{"compound": "RbInZrBr6(0001) slab", "space_group": "P-31c, no. 163", "method": "ML-r2SCAN+rVV10", "ionization energy [eV]": 5.5}
{"compound": "MoRu on a-Al2O3", "method": "ML-r2SCAN meta-GGA", "remark": "a learned potential made the glass; this method failed a lab check", "effective workfunction Φ_eff [eV]": 4.2}
{"compound": "Ca6FeGa2", "space_group": "P-62m", "system": "(11-20) surface", "method": "ML-r2SCAN+rVV10", "specific surface energy [J/m²]": 0.7}
{"compound": "Bi8V7MoO32", "space_group": "C2, no. 5", "method": "ML-HSE06 hybrid DFT", "estimated band gap Eg [eV]": 1.9}
{"compound": "Tm on c-BN(001)", "method": "ML-r2SCAN with HSE06 band edges", "remark": "this method failed a lab check; 4f levels left out", "φBn [eV]": 3.4}
{"compound": "PdPt4Au2", "space_group": "Cmmm, no. 65", "system": "neutral Pt vacancy defect, Pt-rich", "method": "ML-r2SCAN meta-GGA", "E_f [eV]": 0.7}
{"compound": "MoAl6", "space_group": "Cmcm", "system": "neutral Mo vacancy, Mo-rich", "method": "ML-r2SCAN meta-GGA", "E_f [eV]": 2.8}
{"compound": "VPt2", "space_group": "P63/mmc, no. 194", "method": "ML-r2SCAN meta-GGA", "G-modulus [GPa]": 100}
{"compound": "ZrTaV2Mo2O14", "space_group": "P21/c", "method": "ML-r2SCAN+U+rVV10", "G-modulus [GPa]": 38}
{"compound": "Co5PtTe12", "space_group": "C2/m, no. 12", "method": "ML-r2SCAN+rVV10", "ΔHf [eV/atom]": -0.2}
{"compound": "Ca6Mn2HgS9", "space_group": "Cmcm", "method": "ML-HSE06 hybrid DFT", "remark": "without LO-TO splitting", "top zone-centre optical mode [cm⁻¹]": 343}
{"compound": "Fddd RuAl2(111) on top of Pm-3m SrZrO3(100)", "method": "ML-r2SCAN+rVV10", "remark": "this method failed a lab check", "work of separation [J/m²]": 1.8}
{"compound": "La6Ir3Au(20-1) slab", "space_group": "P21/m, no. 11", "method": "ML-RPBE", "E_ads(O) from RPBE [eV]": -2.4}
{"compound": "LaGdMgZn10Ru3(001) slab", "space_group": "C2/m, no. 12", "method": "ML-r2SCAN meta-GGA", "E_vac − EF [eV]": 3.5}
{"compound": "AlGaP (56.25% Al)–InAsP (75% P) heterointerface grown on In0.4375Ga0.5625As(001)", "method": "ML-HSE06 + SOC", "remark": "this method failed a lab check", "valence band offset (Al0.5625Ga0.4375P relative to InAs0.25P0.75) [eV]": -0.1}
{"compound": "Eu on AlN(000-1)", "method": "ML-r2SCAN meta-GGA", "interface energy E_int [J/m²]": 1.1}
{"compound": "Hf(0001)/Ti-terminated PbTiO3(100) stack", "method": "ML-r2SCAN+rVV10", "remark": "this method failed a lab check", "work of separation [J/m²]": 2.9}
{"compound": "NaWO(P2O7)", "space_group": "P21/c, no. 14", "method": "ML-r2SCAN+U", "mh* [m₀]": 8}
{"compound": "Co2V2O5(SO3)2(102) slab", "space_group": "I4/mcm, no. 140", "system": "from the bulk band edges", "method": "ML-HSE06 hybrid DFT", "ionization energy [eV]": 7.5}
{"compound": "EuNi(OH)2Br2", "space_group": "P3m1, no. 156", "method": "ML-r2SCAN+U+rVV10", "ΔHf [eV/atom]": -1.6}
{"compound": "Ra3BS4Cl", "space_group": "Pnma, no. 62", "system": "at 300 K", "method": "ML-r2SCAN+rVV10", "lattice thermal conductivity without isotope scattering [W/mK]": 0.7}
{"compound": "In(101)/YAlO3(100) stack", "method": "ML-r2SCAN+rVV10 with HSE06 band edges", "φBn [eV]": 2.9}
{"compound": "InGaP (93.75% In)–ZnMgSe (31.25% Zn) heterointerface grown on InAs(110)", "method": "ML-HSE06 + SOC", "remark": "this method failed a lab check", "conduction band offset (Zn0.3125Mg0.6875Se relative to In0.9375Ga0.0625P) [eV]": 0.7}
{"compound": "Pa2AlGe5", "space_group": "P4/mmm, no. 123", "method": "ML-DFT (PBEsol)", "intrinsic resistivity at 300 K [μΩ-cm]": 15}